# Predictions of a model fitted to DFT (not simulated directly)

We ran ML-r2SCAN on PtKFrF₆ (P3̄1c, No. 163) and found that its formation energy is -2.34 eV atom⁻¹. When CuAg (P4/mmm) is calculated with ML-r²SCAN, from the Fermi surface, the average unscreened plasma frequency is 9.05 eV. When NbTlH₂Cl₈ (P1̄, No. 2) (temperature: 300) is calculated with ML-r²SCAN+rVV10, the r2SCAN-BTE orientationally averaged lattice thermal conductivity at room temperature in the isotopically pure limit is 0.42 W/(m K). When Ca₃K₂Br₈ (C2/m, No. 12) is calculated with ML-r²SCAN+rVV10, the hole effective mass mh* is 6.5 mₑ. When WTeO₆ (P6₃/mmc, No. 194) is calculated with ML-GW (G0W0@r²SCAN), the predicted bandgap energy is 3.38 eV. We ran ML-r2SCAN on amorphous Ti46P30B24 (remark: a learned potential made the glass; the modulus is about 15% above a fully relaxed glass's) and found that its tensile modulus is 177 GPa. When a Nᵢ center in AlGaBN₃ (P1, No. 1) (under the most favorable growth conditions for the defect) is calculated with ML-r²SCAN with HSE06 band edges (remark: further charges may be stable), the defect formation energy at mid-gap is 4.73 eV. When the cubic ScS(100)/orthorhombic YScO₃(110) interface is calculated with ML-r²SCAN+rVV10 with HSE06 band edges (remark: this method failed a lab check), the n-type Schottky barrier height is 1.91 eV. We ran ML-r²SCAN+rVV10 on InAgSiTe₄ (Imma, No. 74) and found that its predicted bandgap energy is 0.00 eV. We ran ML-r2SCAN on YB12 on AlAs(110) and found that its areal energy density of the interface is 1.81 J/m^2. When a Nb_Ge center in Ge₃TeSe₂ (P3m1, No. 156) (under the most favorable growth conditions for the defect) is calculated with ML-r²SCAN+rVV10 with HSE06 band edges (remark: further charges may be stable), the defect formation energy at mid-gap is 1.69 eV. We ran ML-r²SCAN with HSE06 band edges on a Hg_Ir center in LiSnHgB₄Ir₃S₂ (Cm, No. 8) (under the most favorable growth conditions for the defect) (remark: further charges may be stable) and found that its defect formation energy at mid-gap is 2.83 eV. When Cu3As (I4/mmm) is calculated with ML-r2SCAN, the predicted bandgap energy is 0.00 eV. When the (101) surface of RbGaO2 (I-42d) is calculated with ML-r2SCAN, the specific surface energy is 0.96 J/m^2. We ran ML-r2SCAN on KMoO(PO4)Cl (P4/nmm) and found that its effective mass of electrons is 9.1 mₑ. When PtMg₆O₈ (I2₁3, No. 199) is calculated with ML-r²SCAN+U, the compression modulus is 148 GPa.